ML-r2SCAN+rVV10 gives Pm-3m YbIn(100) on P-3m1 SrMg2Bi2(0001) (remark: this method failed a lab check) a work of separation of 1.35 J/m². ML-r2SCAN+rVV10 gives a film of cubic KCl(100) on cubic InP(110) (remark: this method failed a lab check) a work of separation of 0.26 J/m². ML-r2SCAN+rVV10 predicts that Fm-3m BaTe(100) on Pca21 HfO2(110) (remark: this method failed a lab check) has a work of separation of 0.90 J/m². ML-r2SCAN+rVV10 gives a film of L12 Ni3Si(100) on SiO2(100) (I-42d), coincidence cell 2 (remark: this method failed a lab check) a work of separation of 2.44 J/m². ML-r2SCAN+rVV10 gives Immm Na2PtO2(001) on R3m Sb2TeSe2(0001) (remark: this method failed a lab check) a work of separation of 0.40 J/m². ML-r2SCAN+rVV10 gives a film of monoclinic TaSb2(20-1) on cubic ZrC(100), coincidence cell 2 (remark: this method failed a lab check) a work of separation of 1.35 J/m². ML-r2SCAN+rVV10 gives R3m GeTe(11-20) on R-3c Ga2O3(10-11), fit 3 (remark: this method failed a lab check) a work of separation of 0.84 J/m². ML-r2SCAN+rVV10 gives a film of face-centered cubic Ag(111) on monoclinic InGa3N4(010) [wurtzite (11-20)] (remark: this method failed a lab check) a work of separation of 1.37 J/m². ML-r2SCAN+rVV10 predicts that I4/mmm Ca4P2O(001) on P4/nmm ZrSiSe(001) (remark: this method failed a lab check) has a work of separation of 0.56 J/m². ML-r2SCAN+rVV10 gives P41212 SiO2(101) on Pnnm FeP2(001) (remark: this method failed a lab check) a work of separation of 2.02 J/m². ML-r2SCAN+rVV10 gives a film of cubic ZrMo2(110) on orthorhombic MgB4(101) (remark: this method failed a lab check) a work of separation of 3.76 J/m². ML-r2SCAN+rVV10 gives a film of D03 Fe3Si(100) on TiO2(100) (P42/mnm) (remark: this method failed a lab check) a work of separation of 1.80 J/m². ML-r2SCAN+rVV10 gives a film of α-Ta(110) on orthorhombic Ca3GeO(110) (remark: this method failed a lab check) a work of separation of 2.00 J/m². ML-r2SCAN+rVV10 predicts that a film of zinc-blende ZnTe(110) on rhombohedral InSe(0001) (remark: this method failed a lab check) has a work of separation of 0.19 J/m². ML-r2SCAN+rVV10 predicts that a film of tetragonal CoPt(101) on rhombohedral NaBiO3(0001) (remark: this method failed a lab check) has a work of separation of 1.88 J/m². ML-r2SCAN+rVV10 gives P-3m1 PtSe2(0001) on P-4m2 AlGaAs2(100) [zincblende (110)] (remark: this method failed a lab check) a work of separation of 0.29 J/m². ML-r2SCAN+rVV10 predicts that a film of cubic TiN(100) on cubic TiW(111) [bcc (111)] (remark: this method failed a lab check) has a work of separation of 3.33 J/m². ML-r2SCAN+rVV10 predicts that a film of TiO2(110) (P42/mnm) on fcc Ac(111) (remark: this method failed a lab check) has a work of separation of 2.90 J/m². ML-r2SCAN+rVV10 predicts that P63/m PrBr3(10-11) on Pa-3 MgSe2(100) (remark: this method failed a lab check) has a work of separation of 0.37 J/m². ML-r2SCAN+rVV10 predicts that P63/mmc Ti3Al(0001) on I4/mmm XeF2(101) (remark: this method failed a lab check) has a work of separation of 5.67 J/m². ML-r2SCAN+rVV10 gives a film of cubic KHgF3(110) on tetragonal PbTiO3(100) (remark: this method failed a lab check) a work of separation of 1.33 J/m². ML-r2SCAN+rVV10 predicts that a film of monoclinic Ba2ZnO3(001) on rutile RuO2(100), coincidence cell 2 (remark: this method failed a lab check) has a work of separation of 1.41 J/m². ML-r2SCAN+rVV10 gives a film of cubic CoAl2O4(110) on hexagonal WC(10-10) (remark: this method failed a lab check) a work of separation of 1.61 J/m². ML-r2SCAN+rVV10 predicts that a film of tetragonal AlInP2(100) [zincblende (110)] on orthorhombic Sb2Se3(100) (remark: this method failed a lab check) has a work of separation of 0.45 J/m².